Surrogate-model predictions

face-centered cubic Pd(100) on a matlockite-type BaHCl(001) substrate was studied in estimated r2SCAN+rVV10 (remark: this method failed a lab check: work of separation), where its work of separation (WoS) equals 0.8 J/m^2.
Within estimated r2SCAN+rVV10, TiSi2(001) (Cmcm) on a rhombohedral RbDyO2(10-11) substrate (remark: this method failed a lab check: work of separation) is found to have a work of separation (WoS) of 1.3 J/m^2.
Within estimated r2SCAN+rVV10, tetragonal ZrS(001) on an α-NdB3O6(10-1) substrate (remark: this method failed a lab check: work of separation) is found to have a work of separation (WoS) of 0.5 J/m^2.
Within estimated r2SCAN+rVV10, I-42d ZnCN2(110) on P-3m1 Mg3Nb6O11(0001) is found to have a work of separation (WoS) of 1.2 J/m^2.
Within estimated r2SCAN+rVV10, tetragonal Mn2Au(103) on a tetragonal V3B2(100) substrate is found to have a work of separation (WoS) of 4 J/m^2.
the La(001)–MoO2(−101) (tugarinovite structure) interface was studied in estimated r2SCAN+rVV10 (remark: this method has passed no lab check, and failed one on pairs that react), where its interfacial cleavage energy equals 2.9 J/m^2.
rhombohedral As(0001) on a FeSi-type PdGa(100) substrate was studied in estimated r2SCAN+rVV10, where its work of separation (WoS) equals 0.9 J/m^2.
Within estimated r2SCAN+rVV10, Fm-3m Co(100) on Fm-3m K2SnCl6(100) (remark: this method failed a lab check: work of separation) is found to have a work of separation (WoS) of 0.4 J/m^2.
the Al(111)–NbN(110) (rock salt structure) interface was studied in estimated r2SCAN+rVV10 (remark: this method has passed no lab check, and failed one on pairs that react), where its interfacial cleavage energy equals 3.2 J/m^2.
cubic ScS(100) on a polar orthorhombic ZrO2(100) substrate was studied in estimated r2SCAN+rVV10 (remark: this method failed a lab check: work of separation), where its work of separation (WoS) equals 1.8 J/m^2.
Within estimated r2SCAN+rVV10, Cmcm Pd3S(001) on I41/a BaMoO4(101) (remark: this method failed a lab check: work of separation) is found to have a work of separation (WoS) of 0.8 J/m^2.
Within estimated r2SCAN+rVV10, hexagonal Be(0001) on a cubic NbRuSb(110) substrate (remark: this method failed a lab check: work of separation) is found to have a work of separation (WoS) of 2.9 J/m^2.
Within estimated r2SCAN+rVV10, cubic CdS(100) on a cubic MgAl2O4(100) substrate is found to have a work of separation (WoS) of 2.1 J/m^2.
cubic CoGa(111) on a tetragonal Hf2Si(211) substrate was studied in estimated r2SCAN+rVV10, where its work of separation (WoS) equals 4.4 J/m^2.
Within estimated r2SCAN+rVV10, cubic LaRu2(110) on a hexagonal Nb3Te4(10-10) substrate is found to have a work of separation (WoS) of 2.4 J/m^2.
trigonal IrGe4(10-11) on a tetragonal MoB(001) substrate was studied in estimated r2SCAN+rVV10, where its work of separation (WoS) equals 2.4 J/m^2.
orthorhombic Ir2Si(001) on a monoclinic SrNb2O6(010) substrate was studied in estimated r2SCAN+rVV10 (remark: this method failed a lab check: work of separation), where its work of separation (WoS) equals 1.5 J/m^2.
cubic SrTiO3(100) on an orthorhombic PbCl2(100) substrate was studied in estimated r2SCAN+rVV10, where its work of separation (WoS) equals 0.4 J/m^2.
hexagonal Ti3Se4(10-10) on a CsCl-type YAg(110) substrate was studied in estimated r2SCAN+rVV10, where its work of separation (WoS) equals 2 J/m^2.
trigonal Sb2Te(0001) on a tetragonal MnAl(001) substrate was studied in estimated r2SCAN+rVV10, where its work of separation (WoS) equals 1.7 J/m^2.
the NiAl(110)–Ca-terminated CaZrO3(010) (orthorhombic perovskite structure) interface was studied in estimated r2SCAN+rVV10 (remark: this method failed a lab check: a work of adhesion's change between two substrates), where its interfacial cleavage energy equals 1.2 J/m^2.
rhombohedral Ga2O3(0001) on a cubic PbF2(111) substrate was studied in estimated r2SCAN+rVV10, where its work of separation (WoS) equals 1.3 J/m^2.
cubic CdS(110) on a monoclinic Cu2GeS3(010) substrate was studied in estimated r2SCAN+rVV10, where its work of separation (WoS) equals 0.5 J/m^2.
Sb(0001) on Pd2Si(0001) (Fe2P structure) was studied in estimated r2SCAN+rVV10 (remark: this method has passed no lab check, and failed one on pairs that react), where its interfacial cleavage energy equals 1.3 J/m^2.
Within estimated r2SCAN+rVV10, trigonal SiTe2(0001) on a tetragonal Sr3Ti2O7(001) substrate (remark: this method failed a lab check: work of separation) is found to have a work of separation (WoS) of 0.4 J/m^2.
Within estimated r2SCAN+rVV10, D8m W5Si3(100) on a tetragonal HfSiS(001) substrate is found to have a work of separation (WoS) of 1.3 J/m^2.
Within estimated r2SCAN+rVV10, Y(0001) on TiO2(101) (anatase structure) (remark: this method failed a lab check: a work of adhesion's change between two substrates) is found to have an interfacial cleavage energy of 2.9 J/m^2.
body-centered cubic Na(110) on a full-Heusler Co2FeAl(100) substrate was studied in estimated r2SCAN+rVV10, where its work of separation (WoS) equals 1.4 J/m^2.
Within estimated r2SCAN+rVV10, orthorhombic Pd3S(001) on a hexagonal Ti(10-11) substrate is found to have a work of separation (WoS) of 4.4 J/m^2.
tetragonal Pd4S(100) on an orthorhombic Ca2SnO4(010) substrate was studied in estimated r2SCAN+rVV10 (remark: this method failed a lab check: work of separation), where its work of separation (WoS) equals 2 J/m^2.
cubic ScAl3(100) on a cubic PrH2(111) substrate was studied in estimated r2SCAN+rVV10, where its work of separation (WoS) equals 1.5 J/m^2.
Within estimated r2SCAN+rVV10, ζ-Fe2N-type W2C(101) on an orthorhombic Mo2C(101) substrate is found to have a work of separation (WoS) of 6.5 J/m^2.